Estimates for ideal, clean interfaces

YCu5(10-10) (P6/mmm)/BaCu2S2(100) (Pnma) interface
functional: surrogate r²SCAN+rVV10
remark: this method failed a lab check: work of separation
work of interfacial separation: 2.92 J/m²

CoO(100) (Fm-3m)/Ba2In2O5(100) (Ima2) interface
functional: surrogate r²SCAN+rVV10
work of interfacial separation: 1.17 J/m²